# Predictions of a model fitted to DFT for possibly hypothetical materials

With ML-HSE06, we obtain for a Sn(Zn) center in ZnGeAs₂ (space group I-42d) (remark: further charges may be stable) a (+/0) defect level above the top of the valence band of 1.07 eV.
Calculations on a dilute Sb solute in Rh (space group Fm-3m) with ML-r2SCAN yield a solution energy E_sol (elemental solute reference) of -0.50 eV.
Calculations on Fe₂Zn (space group C2/m) with ML-r²SCAN, from the Fermi surface yield an average unscreened plasma frequency of 6.04 eV.
With ML-HSE06, we obtain for In₃Al₇Si₄O₂₂ (space group Amm2) a predicted bandgap of 3.85 eV.
Calculations on Si₀.₄₈B₀.₄₂Al₀.₁O₀.₇₃N₀.₆₇ glass with ML-r²SCAN+rVV10 (remark: a learned potential made the glass) yield an energy of formation of -1.86 eV/atom.
With ML-r2SCAN, we obtain for a CaZnTeSe(11-20) slab (space group P3m1) an ionization energy of 5.06 eV.
With ML-r2SCAN, we obtain for the a-SiO₂/a-HfO₂ heterostructure with a ternary oxide interlayer of 75 cation% Y and 25 cation% Tl (remark: a learned potential made the glass; this method failed a lab check; the HfO2 is largely crystalline) a threshold voltage shift ΔVth of -0.619 V.
Calculations on the ZrB₁₂/AlGaAs₂ (110) interface with ML-r2SCAN yield an interfacial energy of 1.57 J/m².
Calculations on the (01-12) surface of ZrBe3 (space group R-3m) with ML-RPBE yield a DFT (RPBE) adsorption energy for H* of -0.89 eV.
With ML-HSE06, we obtain for Rb₂PtF₆ (space group P321) an electronic contribution to the dielectric constant of 2.18.
Calculations on the Si–Si₁₋ₓGeₓ (x = 0.28125) heterointerface grown on Si₀.₄₃₇₅Ge₀.₅₆₂₅(001) with ML-HSE06+SOC (remark: this method failed a lab check) yield a VBO (Si − Si₀.₇₁₈₇₅Ge₀.₂₈₁₂₅) of -0.13 eV.
With ML-r²SCAN with HSE06's shift, we obtain for P₂O₅-WO₃-In₂O₃-SnO₂ glass (molar ratio 41.2:30.5:11.5:16.8) (remark: a learned potential made the glass; this method failed a lab check) a predicted E_Tauc of 4.32 eV.
Calculations on Mg₄P₆N₁₂Te (space group I-43m) with ML-r²SCAN, quasi-harmonic to first order yield a direction-averaged linear expansion coefficient αL(300 K) computed with the r2SCAN functional of 2.4 10⁻⁶/K.
Calculations on PbFCl-type LaSF (001) on top of monoclinic Mg₃P₂O₈ (011) with ML-r²SCAN+rVV10 with HSE06 band edges yield a VBO (LaSF − Mg₃P₂O₈) of 1.82 eV.
With ML-r2SCAN, we obtain for Al₀.₆₈Y₀.₁₆Ta₀.₁₆O₀.₉₅N₀.₄₇ glass (remark: a learned potential made the glass) a predicted band gap including tail states of 2.99 eV.
Calculations on Sc₂CuAl₃ (space group P6₃/mmc) with ML-r2SCAN yield a ΔHf of -0.51 eV/atom.
With ML-r²SCAN+rVV10, we obtain for Sr2Ga2SiS7 (space group P21) a CBM effective mass of 0.64 m_0.
With ML-r²SCAN+U, we obtain for Mg₄Mn₃O₁₀ (space group Cmce) (at a temperature of 300 K) a lattice thermal conductivity without isotope scattering of 11.9 W/(m K).
Calculations on single-layer GeSe on a NiSi₂ (111) electrode with ML-r²SCAN+rVV10 yield an unrelaxed work of adhesion of 1.09 J/m².
With ML-r2SCAN, we obtain for TiSb (space group P2₁3) an electron-phonon resistivity at 300 K of 26.5 μΩ cm.
With ML-r2SCAN, we obtain for a neutral V(N) center in BiNi₂InN₆ (space group R3) (N-rich conditions) a formation energy of 0.15 eV.
With ML-r2SCAN, we obtain for a NbVMoFe(110) slab (space group F-43m) a γ_surf of 2.53 J/m².
Calculations on the (111) surface of La2CaSb (space group Cmcm) with ML-PBEsol yield a work function φ of 2.96 eV.
With an ML model of a learned potential, we obtain for Te₆₈Si₁₈Sb₇Se₇ glass a mass density of 4.87 g/cm³.
With ML-r²SCAN+rVV10, we obtain for BL BaI₂ (remark: this method failed a lab check) a work of separation of 0.228 J/m².
With ML-r2SCAN, we obtain for glassy W₄₆Co₄₀Zr₁₄ (remark: a learned potential made the glass) a mass density of 13.71 g/cm³.
Calculations on Ni6Ga5 (space group C2/m) with ML-r2SCAN yield a plasma energy ħω_p of 3.86 eV.
Calculations on amorphous Y50Si26B24 oxynitride with 50% N with ML-r²SCAN+rVV10 (remark: a learned potential made the glass) yield an energy of formation of -2.39 eV/atom.
With ML-HSE06, we obtain for KMo₂₃O₃₄ (space group Cm) a ΔHf of -1.72 eV/atom.
With ML-r²SCAN+rVV10, we obtain for Y₆Mg₂₃Te (space group Fmm2) a predicted bandgap of 0.00 eV.
With ML-r²SCAN+rVV10, we obtain for a film of Pb (111) on MoO₂ (−101) (tugarinovite structure) (remark: this method failed a lab check) a work of separation of 0.51 J/m².
Calculations on Cs₂LiPS₄ (space group Fddd) with ML-r²SCAN+rVV10 yield a CBM effective mass of 1.03 m_0.